Estimates from a network trained on simulations for known or invented materials.

Calculations on NiGe on ZnO(0001) with ML-r2SCAN with HSE06 band edges (remark: this method failed a lab check) yield a Schottky barrier Φ$_n$ of 0.17 eV.
With ML-r2SCAN meta-GGA, we obtain for Ag$_3$Bi$_4$S$_8$ (space group #2) an unscreened plasma frequency of 1.67 eV.
With ML-HSE06 hybrid DFT, we obtain for a (01-14) slab of KCrMo$_2$O$_8$ (space group #164) (from the bulk band edges) an ionization potential (IP) of 8.40 eV.
With an ML model of a learned potential, we obtain for melt-quenched amorphous Zn$_{0.42}$Si$_{0.4}$Sc$_{0.18}$O$_x$ a mass per unit volume of 3.30 g cm⁻³.
Calculations on a-Ti$_{0.9}$Hf$_{0.1}$O$_2$/GaN with ML-r2SCAN with hybrid band edges (remark: a learned potential made the glass; this method failed a lab check) yield a conduction band offset (insulator relative to the semiconductor) of 0.65 eV.
With ML-r2SCAN meta-GGA, we obtain for CaB5H10C5S2O8 (space group P3) a G of 15.7 GPa.
Calculations on the point defect $\mathrm{B_{Si}}$ in Si (silicon) (space group #227) with ML-r2SCAN with HSE06 band edges (remark: further charges may be stable) yield a transition level ε(0/−1) measured from the VBM of 0.05 eV.
With ML-r2SCAN+rVV10, we obtain for melt-quenched amorphous Si$_{0.43}$In$_{0.32}$Ge$_{0.19}$Ga$_{0.06}$O$_x$ (remark: a learned potential made the glass) a ΔE$_{form}$ of -2.29 eV per atom.
Calculations on Cu(001)/rock salt-structured LiF(001) with ML-r2SCAN+rVV10 with HSE06 band edges yield a Schottky barrier Φ$_n$ of 6.22 eV.
With ML-r2SCAN+rVV10, we obtain for ZnIn$_2$O$_2$F$_4$ (space group #136) a hole effective mass of 2.06 mₑ.
Calculations on amorphous La24Se76 with ML-r2SCAN+rVV10 (remark: a learned potential made the glass) yield a ΔE$_{form}$ of -1.02 eV per atom.
Calculations on Fm-3m CoSi2(110) on Fm-3m TaC(100), fit 2 with ML-r2SCAN+rVV10 (remark: this method failed a lab check) yield a work per unit area to separate the interface into two free surfaces of 2.34 J/m².
With ML-r2SCAN+rVV10, we obtain for TlBiSe2 (space group R-3m) an average lattice thermal conductivity κ$_L$ at 300 K without isotope scattering (Boltzmann transport equation, r2SCAN) of 1.07 W m⁻¹ K⁻¹.
With ML-r2SCAN meta-GGA, we obtain for a (101) slab of Mn$_2$Fe$_4$Ge$_2$C (space group #139) a work function φ of 4.31 eV.
With ML-r2SCAN+U, we obtain for Sr$_2$CoIrO$_6$ (space group #2) a CBM effective mass of 2.67 mₑ.
Calculations on a-Fe–Si–B (75 at.% Fe, 12 at.% Si and 13 at.% B) with ML-r2SCAN meta-GGA (remark: a learned potential made the glass) yield a density (d) of 7.05 g cm⁻³.